Estimated by a model fitted to DFT

formula & method & remark & work of separation [J/m²] \\
\hline
cubic La2O3 (110)/TlBr (110) & ML-r2SCAN+rVV10 & - & 0.8 \\
Sr (001)/YVO4 (100) (zircon type) stack & ML-r2SCAN+rVV10 & this method failed a lab check: a work of adhesion's change between two substrates & 1.1 \\
AgGaS2 (110)/CaZnF4 (101) & ML-r2SCAN+rVV10 & - & 0.49 \\
NbAu2 (10-10)/Mo5Si3 (110) & ML-r2SCAN+rVV10 & - & 4.49 \\
NbSe2 (0001)/Mo3B2 (110) & ML-r2SCAN+rVV10 & - & 2.36 \\
ZrS (001)/Si (100) & ML-r2SCAN+rVV10 & this method failed a lab check: work of separation & 0.91 \\
LaRh2 (100)/LiBr (100) & ML-r2SCAN+rVV10 & this method failed a lab check: work of separation & 0.67 \\
Im-3m V(100) on C2/m Ga4GeO8(20-1) & ML-r2SCAN+rVV10 & this method failed a lab check: work of separation & 1.48 \\
ZnAl2S4 (111)/HgF2 (111) & ML-r2SCAN+rVV10 & - & 1.47 \\
Pm-3m LaPd3(100) on I-42d AgAlSe2(101) & ML-r2SCAN+rVV10 & this method failed a lab check: work of separation & 1.82 \\
Fm-3m Tl2PtCl6(111) on R3m InSe(0001) & ML-r2SCAN+rVV10 & - & 0.26 \\
Pm-3m TbZn(100) on P63/mmc Co(10-11) & ML-r2SCAN+rVV10 & - & 3.73 \\
AlB2-type YSi2 (10-10)/Sn (101) & ML-r2SCAN+rVV10 & - & 1.14 \\
ScB2 (11-20)/SnSe (100) [Pnma] & ML-r2SCAN+rVV10 & this method failed a lab check: work of separation & 1.56 \\
Fm-3m ThP(100) on Fm-3m LaS(100) & ML-r2SCAN+rVV10 & - & 1.93 \\
Ru (10-10)/Y3Ge5 (010) & ML-r2SCAN+rVV10 & - & 3.6 \\
Mo (111)/GeSe (001) & ML-r2SCAN+rVV10 & this method failed a lab check: work of separation & 2.88 \\
P63/mmc Zr3Al3C5(0001) on P42/mnm CoGa3(111) & ML-r2SCAN+rVV10 & - & 2.34 \\
ScPd3 (111)/MgO2H2 (0001) & ML-r2SCAN+rVV10 & this method failed a lab check: work of separation & 0.97 \\
P6/mmm YCu5(10-10) on Cmcm YGe3(010) & ML-r2SCAN+rVV10 & - & 3.03 \\
Pnma CaTiO3(100) on Fm-3m PbSe(110) & ML-r2SCAN+rVV10 & - & 0.51 \\
Mo (100)/CuTe (001) & ML-r2SCAN+rVV10 & - & 2.31 \\
LiGa (111)/Ag3AsS4 (010) & ML-r2SCAN+rVV10 & this method failed a lab check: work of separation & 1.53 \\
WB (001)/MgCu2 (100) & ML-r2SCAN+rVV10 & - & 3.25 \\
TaSb2 (20-1)/Rh (100) & ML-r2SCAN+rVV10 & - & 3.3 \\
I4/mmm KAgO(110) on Cmcm Ta3N5(001) & ML-r2SCAN+rVV10 & - & 1.79 \\
LaPd3 (110)/CuAl2 (211) & ML-r2SCAN+rVV10 & - & 3.54 \\
SrSn2As2 (0001)/ThN (111) & ML-r2SCAN+rVV10 & - & 1.32 \\
P213 CoSi(100) on P63/mmc Ru(10-10) & ML-r2SCAN+rVV10 & - & 4.53 \\
YZn (110)/Ti3Al (10-10) & ML-r2SCAN+rVV10 & - & 2.95 \\
SrGa4 (101)/V2GaC (10-10) & ML-r2SCAN+rVV10 & - & 1.65 \\
LaSb (100)/β-W (100) & ML-r2SCAN+rVV10 & - & 2.44 \\